# Surrogate-model predictions for materials that may not exist (not first-principles results)

formula; space group; functional; density of electronic states at εF [per eV per atom]
indium selenide In3Se; Imma; ML-r²SCAN+rVV10; 0.34